Approximate values from a learned model (not calculations):

Task: estimate the ML-r2SCAN result for Sc2GaCo3 [Fd-3m].
Answer: formation energy per atom -0.35 eV atom⁻¹

Q: What does ML-r2SCAN+rVV10 give for Li6Ca4Zr12Ti2S35 [Fdd2]?
A: The formation energy per atom is -1.84 eV atom⁻¹.